Surrogate-model predictions

{"compound": "tetragonal Zr2Ni(110) deposited on anti-ThCr2Si2-type Gd2BiO2(001)", "method": "ML-predicted r²SCAN+rVV10", "W_sep [J m⁻²]": 2.97}
{"compound": "P21/m ZrTe3(001) on Pm-3m ScF3(110)", "method": "ML-predicted r²SCAN+rVV10", "remark": "this method failed a lab check: work of separation", "W_sep [J m⁻²]": 0.26}
{"compound": "cubic YIr2(111) deposited on tetragonal Ni2B(110)", "method": "ML-predicted r²SCAN+rVV10", "W_sep [J m⁻²]": 3.92}
{"compound": "cubic MnS(100) deposited on tetragonal Bi2O2Se(103)", "method": "ML-predicted r²SCAN+rVV10", "W_sep [J m⁻²]": 0.7}